monolayer α-In2Se3 (tetrahedral In down) contacted by NbS2
functional: ML-r2SCAN+rVV10 with HSE06 band edges
remark: this method failed a lab check
barrier height ΦBn: 1.38 eV

monolayer SnS contacted by TiN (100)
functional: ML-r2SCAN+rVV10 with HSE06 band edges
remark: this method failed a lab check
barrier height ΦBn: 0.27 eV

monolayer SnS2 contacted by Al (111)
functional: ML-r2SCAN+rVV10 with HSE06 band edges
remark: this method failed a lab check
barrier height ΦBn: 0.88 eV

monolayer WSi2N4 contacted by Sb (01-12)
functional: ML-r2SCAN+rVV10 with HSE06 band edges
remark: this method failed a lab check
barrier height ΦBn: 1.11 eV

monolayer InSe contacted by W (100)
functional: ML-r2SCAN+rVV10 with HSE06 band edges
remark: this method failed a lab check
barrier height ΦBn: 1.06 eV

monolayer WSSe (S side down) contacted by HfSiS
functional: ML-r2SCAN+rVV10 with HSE06 band edges
remark: this method failed a lab check
barrier height ΦBn: 0.79 eV

monolayer PdS2 contacted by Cu3Au (111)
functional: ML-r2SCAN+rVV10 with HSE06 band edges
remark: this method failed a lab check
barrier height ΦBn: 0.53 eV

monolayer PtS2 contacted by Fe (110)
functional: ML-r2SCAN+rVV10 with HSE06 band edges
remark: this method failed a lab check
barrier height ΦBn: 1.30 eV

monolayer MoS2 on HfSiS
functional: ML-r2SCAN+rVV10 with HSE06 band edges
remark: this method failed a lab check
barrier height ΦBn: 0.66 eV

monolayer ZrSe3 contacted by Ta (110)
functional: ML-r2SCAN+rVV10 with HSE06 band edges
remark: this method failed a lab check
barrier height ΦBn: 0.07 eV

monolayer MoSe2 contacted by Nb (100)
functional: ML-r2SCAN+rVV10 with HSE06 band edges
remark: this method failed a lab check
barrier height ΦBn: 0.76 eV

monolayer Bi2Te3 contacted by Co (10-10)
functional: ML-r2SCAN+rVV10 with HSE06 band edges
remark: this method failed a lab check
barrier height ΦBn: -0.70 eV